Estimates, from a fitted model

For each compound: ML-estimated work function [eV]; ML-estimated formation enthalpy per atom [eV/atom]
DyScAgPO6: 4.9 -2.98
RuC4: 5.3 0.22
Zn2NiSb2: 4.5 -0.24
La0.7Ca0.3B6: 2.6 -0.48
Ce0.2La0.8B6.2: 2.4 -0.54
Cs12Co2Te3Br28: 4.6 -1.38
Fe3P0.3S0.7: 4.3 -0.25
CrSbS4: 4.8 -0.51